Estimated by a model fitted to DFT

ML-estimated hybrid DFT (HSE06) gives a substitutional Mg impurity at the Ga site complexed with a substitutional Br impurity at the As site in zinc-blende gallium(III) arsenide in F-43m, No. 216 a pairing energy (Br_As^2+ + Mg_Ga^- → (Br_As–Mg_Ga)^+, positive if bound) of 1.04 eV.